| crystal | symmetry | method | α (VB spin splitting) [eV Å] |
|---|---|---|---|
| ClTe | C2/m, monoclinic | ML-r²SCAN + spin-orbit coupling | 0.0000 |
| CdO10V2Zr2 | P-1, triclinic | ML-r²SCAN + spin-orbit coupling | 0.0000 |
| C7H6Te2O | P21/m, monoclinic | ML-r²SCAN + spin-orbit coupling | 0.0000 |
| BaLa2S4 | Pm-3, cubic | ML-r²SCAN + spin-orbit coupling | 0.0000 |